Machine-learning estimates for possibly hypothetical materials (not simulated directly):

| Compound | Symmetry | Functional | Shear modulus [GPa] |
|---|---|---|---|
| Hf3ZrBiSb4Se3 | P4/nmm | ML-DFT-r2SCAN | 48.2 |